{"compound": "monolayer WSe2 on an Au(111) electrode", "method": "ML-r2SCAN+rVV10", "ideal work of separation (unrelaxed) [J m-2]": 0.62}
{"compound": "monolayer arsenene on a Pb(111) electrode", "method": "ML-r2SCAN+rVV10", "ideal work of separation (unrelaxed) [J m-2]": 0.41}
{"compound": "monolayer BiOI on a NiSi2(110) electrode", "method": "ML-r2SCAN+rVV10", "ideal work of separation (unrelaxed) [J m-2]": 0.29}
{"compound": "monolayer HfS2 on a HfN(100) electrode", "method": "ML-r2SCAN+rVV10", "ideal work of separation (unrelaxed) [J m-2]": 1.98}
{"compound": "monolayer PdS2 on ZrTe2", "method": "ML-r2SCAN+rVV10", "ideal work of separation (unrelaxed) [J m-2]": 0.26}
{"compound": "monolayer ZrNCl on a Cu(110) electrode", "method": "ML-r2SCAN+rVV10", "ideal work of separation (unrelaxed) [J m-2]": 0.51}
{"compound": "monolayer phosphorene on NbC(100)", "method": "ML-r2SCAN+rVV10", "ideal work of separation (unrelaxed) [J m-2]": 0.92}
{"compound": "monolayer WS2 on a RuAl(110) electrode", "method": "ML-r2SCAN+rVV10", "ideal work of separation (unrelaxed) [J m-2]": 1.36}
{"compound": "monolayer InSe on an As(01-12) electrode", "method": "ML-r2SCAN+rVV10", "ideal work of separation (unrelaxed) [J m-2]": 0.28}
{"compound": "monolayer ZrSe3 on a TiSe2 electrode", "method": "ML-r2SCAN+rVV10", "ideal work of separation (unrelaxed) [J m-2]": 0.28}
{"compound": "monolayer Bi2Te3 on an Ag(110) electrode", "method": "ML-r2SCAN+rVV10", "ideal work of separation (unrelaxed) [J m-2]": 0.84}
{"compound": "monolayer WSi2N4 on a ZrN(100) electrode", "method": "ML-r2SCAN+rVV10", "ideal work of separation (unrelaxed) [J m-2]": 0.61}
{"compound": "monolayer SnSe on a TiN(100) electrode", "method": "ML-r2SCAN+rVV10", "ideal work of separation (unrelaxed) [J m-2]": 0.79}
{"compound": "monolayer ZrS2 on a Mg(0001) electrode", "method": "ML-r2SCAN+rVV10", "ideal work of separation (unrelaxed) [J m-2]": 1.10}
{"compound": "monolayer WSi2N4 on an As(01-12) electrode", "method": "ML-r2SCAN+rVV10", "ideal work of separation (unrelaxed) [J m-2]": 0.33}
{"compound": "monolayer Bi2Te3 on a Td-MoTe2 electrode", "method": "ML-r2SCAN+rVV10", "ideal work of separation (unrelaxed) [J m-2]": 0.25}